Surrogate-model predictions

When Bi2Te3(0001)/HfSe2(0001) is calculated with surrogate r2SCAN+rVV10, the work of separation (WoS) is 0.23 J m-2.
We ran surrogate r2SCAN+rVV10 on PtGe(101)/InF3(10-11) (remark: this method failed a lab check: work of separation) and found that its work of separation (WoS) is 0.67 J m-2.
We ran surrogate r2SCAN+rVV10 on R-3m BaGeF6(10-10) on Fm-3m CaO(100) and found that its work of separation (WoS) is 0.3 J m-2.
When PdTe(0001)/Tc(0001) is calculated with surrogate r2SCAN+rVV10, the work of separation (WoS) is 3.16 J m-2.
We ran surrogate r2SCAN+rVV10 on Im-3m W(110) on R-3m KLaS2(0001) (remark: this method failed a lab check: work of separation) and found that its work of separation (WoS) is 0.33 J m-2.
We ran surrogate r2SCAN+rVV10 on CuAu3(111)/Ta2Ni(211) and found that its work of separation (WoS) is 4.11 J m-2.
We ran surrogate r2SCAN+rVV10 on Sn(110)/Nb(100) and found that its work of separation (WoS) is 3.25 J m-2.
When LaCu2(10-11)/WSe2(0001) is calculated with surrogate r2SCAN+rVV10 (remark: this method failed a lab check: work of separation), the work of separation (WoS) is 0.89 J m-2.